Surrogate-model predictions

With surrogate r2SCAN+rVV10, we obtain for cubic SrTl(111) with a Fe2P-type Pd2Si(0001) overlayer a work of separation (WoS) of 2.1 J m⁻².
Calculations on orthorhombic IrGe(001) with a cubic CoAl(100) overlayer with surrogate r2SCAN+rVV10 yield a work of separation (WoS) of 4.4 J m⁻².